B6O(0001) covered by Pt(111) by ML-r2SCAN+rVV10 with HSE06 band edges (remark: this method failed a lab check) => electron barrier 0.79 eV
tetragonal HfO2(001) covered by ZrNi3(10-10) by ML-r2SCAN+rVV10 with HSE06 band edges (remark: this method failed a lab check) => electron barrier 1.62 eV
Bi2S3(100) covered by Au(111) by ML-r2SCAN+rVV10 with HSE06 band edges (remark: this method failed a lab check) => electron barrier 0.02 eV
SnSe(010) (Cmcm) covered by Cu6Sn5(110) by ML-r2SCAN+rVV10 with HSE06 band edges (remark: this method failed a lab check) => electron barrier 0.12 eV